Estimates, from a fitted model

Table. ML-estimated fundamental gap [eV].
Pt0.9603Ni0.0097S2: 0.84
La0.03Sr0.194Ba0.6984Cd0.0776SnO3: 3.82
CsBiTe2: 0.54
Pb0.3Ba0.7F2: 6.10
ErZnAgSe3: 1.89
Zn5.39GaSn0.61O8: 3.00
Cs0.95Rb0.05Br: 7.01
YAgGeS4: 2.61
Ba2BAgS4: 2.73
CsIn(SiSe3)2: 2.39
Na2P2FeSbS8: 1.80
Cd2Si: 0.51
NiPbSe2S6: 1.21
Be3Te2Br2: 3.44
BaSrGeS4: 3.42
Sr3Ge(BiS4)2: 1.68